Rough figures, taken from calculations and perturbed at random

w-AlN, Zn on Al's site / approximate HSE06 / thermodynamic +1/0 level above the valence band: 0.13 eV
rhombohedral LaAlO3, complex of N at an O site and a H_i interstitial / approximate HSE06 / 0/-2 level, VBM-referenced: 4.87 eV
polar orthorhombic HfO2, La_Hf substitutional defect in the first coordination shell of La on the Hf sublattice / approximate HSE06 / 0/-2 thermodynamic level (from VBM): 1.07 eV
beta-Si3N4 (P63/m), first-neighbour pair formed by C occupying one Si site and Hf on the Si sublattice / approximate HSE06 (remark: some electrons of C_Si–Hf_Si(-4) may be the host's own; C_Si–Hf_Si(-4) may not be converged) / transition level above valence band (-3/-4): 5.14 eV
Hf0.5Zr0.5O2 in hafnia's polar orthorhombic form, with Hf and Zr in alternate (001) planes, Y on Hf's site next to Y on Zr's site / approximate HSE06 (remark: the host may rearrange around Y_Hf–Y_Zr(+1)) / +1/0 ionization level above the VBM: 0.09 eV
theta-Al2O3, Mg on Al's site / approximate HSE06 / thermodynamic charge transition level (0/-1) from the valence band: 0.72 eV
alpha-quartz SiO2, complex of a single K interstitial and B substituting for Si at nearest-neighbour separation / approximate HSE06 / ε(+1/0) referenced to the valence band edge: 1.55 eV
zinc-blende GaAs, 1NN complex of the Ga monovacancy with a single O atom replacing As / approximate HSE06 / location of ε(-1/-2) above the valence band edge: 0.62 eV